Estimates for ideal, clean interfaces

| Formula | Functional | Remark | Separation work [J/m²] |
|---|---|---|---|
| cubic Rb$_{2}$Te(110) with an orthorhombic NiSi(001) overlayer | surrogate r²SCAN+rVV10 | this method failed a lab check: work of separation | 0.8 |
| tetragonal HfSiO$_{4}$(100) with a tetragonal WSi$_{2}$(110) overlayer | surrogate r²SCAN+rVV10 | this method failed a lab check: work of separation | 0.9 |